Estimated by a model fitted to DFT

PdHg(110) [P4/mmm] on SrMg₂Bi₂(101̄1) [P3̄m1] by estimated r²SCAN+rVV10 (remark: this method failed a lab check: work of separation) → W_sep 1.05 J m-2
LaNi₂(100) [Fd3̄m] on Nb₅Se₄(100) [I4/m] by estimated r²SCAN+rVV10 → W_sep 1.45 J m-2
titanium disilicide (010) [Cmcm] on Cu₂SiS₃(010) [Cc] by estimated r²SCAN+rVV10 (remark: this method failed a lab check: work of separation) → W_sep 1.99 J m-2
PdHg(101) [P4/mmm] on Pd₄Se(100) [P4̄2₁c] by estimated r²SCAN+rVV10 → W_sep 2.84 J m-2